Estimated by a model fitted to DFT

| compound | method | remark | ideal work of separation [J m-2] |
|---|---|---|---|
| P63/mmc Ho(10-10) on Fm-3m ScB12(100) | ML-predicted r2SCAN+rVV10 | - | 4 |
| P63/mmc La(0001) on Pm-3n Mo3Ge(100) | ML-predicted r2SCAN+rVV10 | - | 3.17 |
| beryllium carbide (111) on top of SiC2N4 (111) | ML-predicted r2SCAN+rVV10 | - | 1.24 |
| Fm-3m Pt(100) on Fddd RuAl2(001) | ML-predicted r2SCAN+rVV10 | this method failed a lab check: work of separation | 4.54 |
| F-43m VFeSb(100) on P4/nmm CaHCl(001) | ML-predicted r2SCAN+rVV10 | - | 0.49 |
| LiTl (111) on top of HoRh (110) | ML-predicted r2SCAN+rVV10 | - | 1.76 |
| lead tetrafluoride (001) on top of hexagonal boron nitride (0001) | ML-predicted r2SCAN+rVV10 | - | 0.45 |
| platinum (110) on top of tin dioxide (100) | ML-predicted r2SCAN+rVV10 | this method failed a lab check: work of separation | 1.64 |
| Al-ended titanium aluminum carbide 312 (0001) covered by beryllium (0001) | ML-predicted r2SCAN+rVV10 | this method has passed no lab check, and failed one on pairs that react | 2.59 |
| AlInAs2 (001) [zincblende (100)] on top of strontium tungstate (001) | ML-predicted r2SCAN+rVV10 | - | 0.41 |
| titanium monoboride (001) on top of PrMg2 (100) | ML-predicted r2SCAN+rVV10 | - | 3.6 |
| Pm-3m ZrIr3(111) on Pm-3m RuAl(111) | ML-predicted r2SCAN+rVV10 | - | 4.55 |